# Properties predicted by machine learning for possibly hypothetical materials

ML-r2SCAN+rVV10 run on Cs2Se2S (space group No. 26) finished: shear modulus = 8 GPa
ML-r2SCAN+U run on Ca3ZnMnO6 (space group No. 167) finished: energy of formation = -2.7 eV per atom
ML-r2SCAN+U and HSE06 run on V2OF5 (space group No. 7) finished: electronic permittivity = 3.0
ML-r2SCAN+U run on Mn2PO6 (space group No. 136) (remark: without LO-TO splitting) finished: top optical phonon = 892 cm⁻¹